Machine-learning estimates, not calculations

SnF$_{4}$(001) (I4/mmm) with a NdS$_{2}$(100) (P2$_{1}$/c) overlayer
functional: ML-r2SCAN+rVV10
work of separation: 0.77 J/m²

R-3m Bi(01-12) on Im-3m Ta(110)
functional: ML-r2SCAN+rVV10
work of separation: 2.61 J/m²

NdSe(100) (Fm$\bar{3}$m) with a NbP(101) (I4$_{1}$md) overlayer
functional: ML-r2SCAN+rVV10
work of separation: 2.17 J/m²

Fm-3m Li2O(111) on R-3m Ba3V2O8(0001)
functional: ML-r2SCAN+rVV10
work of separation: 0.61 J/m²